None of the values below was calculated or measured; each is a machine-learned estimate of what the named method would yield. Some random noise has been added.

At the ML-estimated HSE06 level, the binding energy (energy released when two neutral defects form a neutral pair) for a complex of a substitutional O atom and Al substituting for Ge at nearest-neighbour separation in germanium is 1.26 eV.
Based on ML-estimated HSE06, the binding energy (cost of moving the two defects far apart, all species neutral) for the first-neighbour pair formed by Pt on a host lattice site and Cu on the Si sublattice in Si (Fd-3m) is estimated at 0.8 eV.
Result for a single Co interstitial adjacent to H at a site normally held by Si in silicon, ML-estimated HSE06 level, binding energy (separated minus paired, all defects neutral): 3.1 eV.
According to ML-estimated HSE06, the binding energy (separated minus paired, all defects neutral) for substitutional Br on the Ge site as a nearest neighbour of an interstitial Cu atom in germanium equals 1.72 eV.
Within ML-estimated HSE06, the neutral-pair binding energy (positive when the pair is more stable than its separate neutral parts) for a complex of the Si_Ge substitutional defect and Pd at an interstitial site at nearest-neighbour separation in germanium comes to about 0.1 eV.
Turning to the S-on-Si substitution in the first coordination shell of the Ag-on-Si substitution in SiGe, ordered as zinc blende (the real alloy is random), the ML-estimated HSE06 binding energy (drop in energy from two distant neutral defects to one neutral pair) amounts to 1.42 eV.
Method: ML-estimated HSE06; property: interstitial trapping energy; structure: a monovacancy with two Al substituted in its first shell in silicon with an interstitial Sc atom attached (remark: all defects neutral); value: 2.08 eV.
For the interstitial binding energy (relative to the existing neutral cluster and a distant neutral interstitial, positive if bound) for a single Mn interstitial trapped by a vacancy decorated with one P on adjacent substitutional sites in germanium, the ML-estimated HSE06 value is 3.9 eV.
For one B atom in an interstitial position and Pd occupying one Ge site in adjacent positions in the SiGe, ordered as zinc blende (the real alloy is random) lattice, the neutral-pair binding energy (positive when the pair is more stable than its separate neutral parts) expected from ML-estimated HSE06 is about 3.1 eV.
Using ML-estimated HSE06, we find that the binding energy (drop in energy from two distant neutral defects to one neutral pair) for F substituting for Si and the Ni-on-Ge substitution side by side in SiGe, ordered as zinc blende (the real alloy is random) is about 1.65 eV.
For the Zn interstitial directly beside one Zn atom in an interstitial position in SiGe (F-43m), the pair stabilization energy (energy saved by combining two neutral defects into a neutral complex) expected from ML-estimated HSE06 is 1.0 eV.
Q: What is the ML-estimated HSE06 defect-defect binding energy for Li occupying one Ge site immediately neighbouring substitutional P on the Ge site in SiGe (F-43m) (remark: all defects neutral)? A: about 1.55 eV.
Within ML-estimated HSE06, the neutral-pair binding energy for one In atom in place of a host Ge atom next to one Mn atom in an interstitial position in SiGe, ordered as zinc blende (the real alloy is random) comes to 1.3 eV.
The ML-estimated HSE06 result for the total binding energy of the vacancy-centred In2Sn2V cluster in silicon (remark: all defects neutral) is about 5.32 eV.
In the ML-estimated HSE06 description of Sc occupying one Ge site and one Se atom in place of a host Si atom in adjacent positions in the SiGe (F-43m) lattice, the defect-pair binding energy (all species neutral, positive for attraction) is about 2.48 eV.
